Approximate values: calculated results with some random noise added.

If you need the Eb for Ti(Hf)′′ + Y(Zr)′ → (Ti(Hf)–Y(Zr))′′′ (energy released on pairing) for the yttrium–titanium complex (Y(Zr)–Ti(Hf)) in ordered Hf0.5Zr0.5O2 (Pc, an ordered alloy), approximate r2SCAN gives 0.07 eV.
The E(0/-) - E_VBM for Y on Al's site next to Zn on Al's site in α-Al2O3 (R-3c), according to approximate r2SCAN, is about 0.77 eV.
For interstitial hydrogen diffusion in HfO2 (Pca2_1, polar orthorhombic, singly positive), approximate r2SCAN gives the (0 1 0) in-plane migration barrier (upper bound) as 0.84 eV.
Estimated valence band discontinuity ΔEv (positive if higher in In0.1875Ga0.8125As0.75P0.25) for the junction between In0.1875Ga0.8125As0.75P0.25 and GaAs on GaAs(001) (approximate HSE06 with spin–orbit coupling): -0.2 eV.
The E_seg (bulk → site) for tin replacing silicon at site 2 (surrounded by 2 Ti and 2 Si) in atomic plane 1 of sample 10 of an amorphous Ti0.50Si0.50 contact on silicon, according to approximate HSE06 with spin–orbit coupling, is about -0.6 eV.
For reference, the approximate HSE06 with spin–orbit coupling ΦBn shift for antimony replacing silicon at site 1 (surrounded by 1 Ni and 3 Si) in atomic plane 1 of sample 4 of an amorphous Ni0.50Si0.50 contact on silicon is about -0.5 eV.
Q: What is the approximate HSE06 with spin–orbit coupling valence band discontinuity ΔEv (positive if higher in Hg0.5Mg0.5Se0.75Te0.25) for Hg0.5Mg0.5Se0.75Te0.25/ZnTe on GaSb(001)? A: about -0.48 eV.
Estimated E_CBM - E(2+/0) for As on Si's site next to interstitial Cl in diamond cubic Si (Fd-3m) (approximate HSE06): about 0.62 eV.
According to approximate r2SCAN, the (1 0 0) in-plane migration barrier (upper bound) for Sn migration by the vacancy mechanism in Al2O3 (C2/m, θ-phase, on Al's site, paired with a vacancy of Al, charge -2) (remark: The r2SCAN search in the smaller supercell gave a path whose top lies 0.3 eV above this path's highest saddle in that same cell) equals about 3.28 eV.
When the junction between β-AlGaO3 and β-Ga2O3 on β-AlGaO3(010) is treated with approximate dielectric-dependent hybrid with spin–orbit coupling, the conduction band discontinuity ΔEc (positive if higher in β-Ga2O3) is -1.23 eV.
For the change in the band discontinuities ΔEv and ΔEc (AlAs minus GaAs) of Sc_Al or Sc_Ga at the AlAs/GaAs(001) interface (1.56×10¹⁴ per cm²), approximate HSE06 yields about 0.03 eV.
Result for the magnesium–fluorine complex (Mg(Al)–F(O)) in theta-Al2O3, approximate HSE06 level, Eb for neutral defects (energy released on pairing): about 6.72 eV.
Within the approximate r2SCAN approximation, the GB segregation free energy for cobalt containing dissolved platinum at 900 kelvin takes the value about -0.5 eV.
The Eb for Ca(Y)^× + Ca(Y)^• → (Ca(Y)–Ca(Y))^• (energy released on pairing) obtained with approximate HSE06 for Ca on Y's site next to Ca on Y's site in cubic Y2O3 (Ia-3) (remark: the host may rearrange around Ca_Y–Ca_Y(+1); the host may rearrange around Ca_Y(+1)) is 0.36 eV.
Approximate r2SCAN+rVV10 with HSE06 band edges predicts the valence band discontinuity ΔEv (positive if higher in BiClTe) for a bilayer with ZrNCl on top of BiClTe (remark: this method failed a lab check: barrier for holes) to be 1.3 eV.
